crystal	symmetry	case	method	result
Zn2Sb2O7	No. 152	-	ML-hybrid DFT (HSE06)	estimated E_gap 2.8 eV
Sr2Mg4SbAs3	P-3m1	(0001) surface, from the bulk band edges	ML-hybrid DFT (HSE06)	E_vac − E_VBM 3.8 eV